ML-HSE06+SOC gives the Mg<sub>0.8125</sub>Zn<sub>0.1875</sub>S–Mg<sub>0.75</sub>Hg<sub>0.25</sub>S heterointerface, strained to Si (001) (remark: this method failed a lab check) a hole barrier from the first layer into the second of -0.5 eV.